Neural-network predictions for known or invented materials (not simulated directly)

[ML-r2SCAN+rVV10] Ba₂SrPbS₄ [Imma], at T = 300 K: LTC along the c-axis = 1.75 W/(m·K)
[ML-r2SCAN+U] Ta2Mn2CrFeO10 [R3]: maximum local magnetic moment = 4.2 Bohr magnetons